These calculated values have been blurred a little, so none is exact.

Method: approximate r²SCAN; property: binding energy (La_Zr^{+1} + H_i^{+1} -> (La_Zr–H_i)^{+2}, isolated defects minus complex); structure: a pair made of a La dopant on a Zr site and a H interstitial defect in ordered Hf0.5Zr0.5O2 (Pc, monoclinic, ordered alloy) (remark: the host may rearrange around La_Zr–H_i(+2); the host may rearrange around La_Zr(+1)); value: about -0.01 eV.
Within approximate HSE, the binding energy (Fermi level at the conduction band minimum, isolated defects minus complex) for Ge on Ga's site next to interstitial H in β-Ga2O3 (C2/m) comes to 0.62 eV.
The approximate PBE0 prediction for the binding energy (Ba_Hf^{0} + La_Hf^{0} -> (Ba_Hf–La_Hf)^{0}, isolated defects minus complex) of a pair made of a Ba dopant on a Hf site and a La dopant on a Hf site in monoclinic hafnium dioxide (P21/c, monoclinic) (remark: the host may rearrange around Ba_Hf–La_Hf(0); the host may rearrange around Ba_Hf(0)) is 0.3 eV.
The predicted binding energy (Fermi level at the conduction band minimum, isolated defects minus complex) for a pair made of an O dopant on a P site and a P-site vacancy in zinc-blende indium(III) phosphide (remark: the host may rearrange around O_P–v_P(0)), using approximate HSE, is 0.74 eV.
The table lists the approximate PBE0 binding energy (V_O^{0} + H_i^{+1} -> (V_O–H_i)^{+1}, isolated defects minus complex) for a pair made of an O-site vacancy and a H interstitial defect in polar orthorhombic hafnium dioxide (Pca21, orthorhombic) (remark: the atom fills the vacancy) as about 3.0 eV.
Approximate HSE binding energy (Cl_O^{+1} + Cl_O^{+1} -> (Cl_O–Cl_O)^{+2}, isolated defects minus complex) for a pair made of a Cl dopant on an O site and a Cl dopant on an O site in alpha-aluminium oxide: 0.27 eV.
The binding energy (C_O^{-2} + W_Hf^{-2} -> (C_O–W_Hf)^{-4}, isolated defects minus complex) that approximate HSE assigns to C on O's site next to W on Hf's site in HfZrO4 (Pc, an ordered alloy) (remark: some electrons of C_O–W_Hf(-4) may be the host's own) is 0.14 eV.
The approximate HSE prediction for the binding energy (As_Ge^{+1} + V_Ge^{0} -> (As_Ge–V_Ge)^{+1}, isolated defects minus complex) of a pair made of an As dopant on a Ge site and a Ge-site vacancy in rutile germanium oxide (remark: As_Ge–v_Ge(+1) can rearrange into a lower defect; the host may rearrange around As_Ge–v_Ge(+1); As_Ge–v_Ge can rearrange into a lower defect; v_Ge(0) can rearrange into a lower defect; the host may rearrange around v_Ge(0); v_Ge can rearrange into a lower defect) is about 0.87 eV.
For S on O's site next to a vacancy of Si in α-quartz SiO2 (P3221) (remark: S_O(+2) may not be converged; the host may rearrange around S_O(+2)), the approximate PBE0 binding energy (S_O^{+2} + V_Si^{0} -> (S_O–V_Si)^{+2}, isolated defects minus complex) is 12.54 eV.
Approximate PBE0 | a pair made of a Li dopant on a Zn site and a W dopant on an In site in InGaZnO4 (IGZO) (P2/m, monoclinic, ordered alloy) (remark: W_In(+3) may not be converged) | binding energy (Li_Zn^{-1} + W_In^{+3} -> (Li_Zn–W_In)^{+2}, isolated defects minus complex) | 0.93 eV
In the approximate PBE0 description of a pair made of a Cl dopant on an O site and a Hf dopant on an Al site in α-aluminium oxide (R-3c, rhombohedral), the binding energy (Cl_O^{+1} + Hf_Al^{0} -> (Cl_O–Hf_Al)^{+1}, isolated defects minus complex) is about 0.12 eV.
The table lists the approximate HSE binding energy (F_O^{-1} + F_O^{+1} -> (F_O–F_O)^{0}, isolated defects minus complex) for a pair made of a F dopant on an O site and a F dopant on an O site in ZrSiO4 (zirconium orthosilicate) (I41/amd, tetragonal) (remark: F_O–F_O(0) has rearranged away from the named sites; the host may rearrange around F_O–F_O(0); the host may rearrange around F_O(-1)) as 1.14 eV.
We consider a pair made of a Mg dopant on an In site and an In-site vacancy in bixbyite indium sesquioxide (remark: Mg_In–v_In(+2) can rearrange into a lower defect; the host may rearrange around Mg_In–v_In(+2); the host may rearrange around Mg_In(+1); v_In(+2) can rearrange into a lower defect; the host may rearrange around v_In(+2)), for which the approximate HSE binding energy (Fermi level at the host's own trapped hole's level, isolated defects minus complex) is 0.96 eV.
Density functional theory with approximate r²SCAN puts the binding energy (La_Zr^{-1} + H_i^{-1} -> (La_Zr–H_i)^{-2}, isolated defects minus complex) for La on Zr's site next to interstitial H in HfZrO4 (Pc, an ordered alloy) at about 0.17 eV.
